Estimates, from a fitted model

For each compound: ML-estimated fundamental band gap [electron-volts]; ML-estimated Debye temperature [K]
MgScInS4: 2.7 310
Cd0.99In0.01S: 2.5 210
CdTe0.8S0.2: 1.5 160
BiV2HoO8: 2.6 350
RhC2: 1.3 530
YSrSiH: 0.78 340
Bi3AgSb2S2: 0.32 140
Cs0.05K0.95SbTe2: 0.57 160